Machine-learning estimates, not calculations

{"formula": "Re (0001) coating on Sc-ended aluminium diboride-type ScB2 (11−21)", "xc": "estimated r²SCAN+rVV10", "remark": "this method has passed no lab check, and failed one on pairs that react", "ideal work of separation [J m⁻²]": 2.97}
{"formula": "orthorhombic HfGeTe4 (010)/monoclinic LaTaO4 (001)", "xc": "estimated r²SCAN+rVV10", "ideal work of separation [J m⁻²]": 0.29}
{"formula": "α-Pt2Si (112)/cubic SrTl (110)", "xc": "estimated r²SCAN+rVV10", "ideal work of separation [J m⁻²]": 2.72}
{"formula": "orthorhombic Fe3C (010)/tetragonal CuGaSe2 (101)", "xc": "estimated r²SCAN+rVV10", "remark": "this method failed a lab check: work of separation", "ideal work of separation [J m⁻²]": 2.22}
{"formula": "pyrite-type RuTe2 (100)/monoclinic Ga2Se3 (010)", "xc": "estimated r²SCAN+rVV10", "ideal work of separation [J m⁻²]": 0.68}
{"formula": "CrB-type NiB (110)/hexagonal PtSb (10-10)", "xc": "estimated r²SCAN+rVV10", "ideal work of separation [J m⁻²]": 1.82}
{"formula": "rock-salt CdO (100)/rhombohedral BaSnF6 (01-12)", "xc": "estimated r²SCAN+rVV10", "ideal work of separation [J m⁻²]": 0.48}
{"formula": "I41md NbAs(001) on R-3m PtTe(0001)", "xc": "estimated r²SCAN+rVV10", "ideal work of separation [J m⁻²]": 2.48}
{"formula": "R-3 La4Ti3O12(10-14) on P63mc GaN(11-20)", "xc": "estimated r²SCAN+rVV10", "ideal work of separation [J m⁻²]": 1.7}
{"formula": "cubic TiC (100)/cubic LaPd3 (111)", "xc": "estimated r²SCAN+rVV10", "ideal work of separation [J m⁻²]": 1.89}
{"formula": "In(101) on Y2Si2O7(110) (thortveitite structure)", "xc": "estimated r²SCAN+rVV10", "remark": "this method failed a lab check: a work of adhesion's change between two substrates", "ideal work of separation [J m⁻²]": 0.53}
{"formula": "cubic Pd16S7 (110)/monoclinic ZrS3 (001)", "xc": "estimated r²SCAN+rVV10", "remark": "this method failed a lab check: work of separation", "ideal work of separation [J m⁻²]": 1.16}